# Values estimated by a neural network for real and hypothetical materials

- amorphous SiO2/HfO2 gate stack with 50% Ce–50% Sn oxide dipole layer: ML-r²SCAN (remark: a learned potential made the glass; this method failed a lab check; the HfO2 is largely crystalline) shift in threshold voltage -0.31 V
- amorphous SiO2/HfO2 gate stack with 75% La–25% Nd oxide dipole layer: ML-r²SCAN (remark: a learned potential made the glass; this method failed a lab check; the HfO2 is largely crystalline) shift in threshold voltage -0.63 V
- amorphous SiO2/HfO2 gate stack with 75% Pm–25% Lu oxide dipole layer: ML-r²SCAN (remark: a learned potential made the glass; this method failed a lab check; the HfO2 is largely crystalline) shift in threshold voltage -0.48 V
- amorphous SiO2/HfO2 gate stack with 75% B–25% Ta oxide dipole layer: ML-r²SCAN (remark: a learned potential made the glass; this method failed a lab check; the HfO2 is largely crystalline) shift in threshold voltage -0.22 V
- amorphous SiO2/HfO2 gate stack with 75% La–25% W oxide dipole layer: ML-r²SCAN (remark: a learned potential made the glass; this method failed a lab check; the HfO2 is largely crystalline) shift in threshold voltage -0.50 V
- amorphous SiO2/HfO2 gate stack with 75% Tb–25% W oxide dipole layer: ML-r²SCAN (remark: a learned potential made the glass; this method failed a lab check; the HfO2 is largely crystalline) shift in threshold voltage -0.29 V
- a-SiO2/a-HfO2 interface with Eu–V oxide interlayer (cation ratio 50:50, total cation dose 10.9×10¹⁴ cm⁻²): ML-r²SCAN (remark: a learned potential made the glass; this method failed a lab check; the HfO2 is largely crystalline) shift in threshold voltage -0.27 V
- amorphous SiO2/HfO2 gate stack with 75% Y–25% Zr oxide dipole layer: ML-r²SCAN (remark: a learned potential made the glass; this method failed a lab check; the HfO2 is largely crystalline) shift in threshold voltage -0.31 V
- amorphous SiO2/HfO2 gate stack with 75% Ba–25% In oxide dipole layer: ML-r²SCAN (remark: a learned potential made the glass; this method failed a lab check; the HfO2 is largely crystalline) shift in threshold voltage -1.15 V
- amorphous SiO2/HfO2 gate stack with 75% Lu–25% Ta oxide dipole layer: ML-r²SCAN (remark: a learned potential made the glass; this method failed a lab check; the HfO2 is largely crystalline) shift in threshold voltage -0.14 V
- amorphous SiO2/HfO2 gate stack with 50% Ra–50% Mo oxide dipole layer: ML-r²SCAN (remark: a learned potential made the glass; this method failed a lab check; the HfO2 is largely crystalline) shift in threshold voltage -0.85 V
- amorphous SiO2/HfO2 gate stack with 75% Ta–25% U oxide dipole layer: ML-r²SCAN (remark: a learned potential made the glass; this method failed a lab check; the HfO2 is largely crystalline) shift in threshold voltage -0.27 V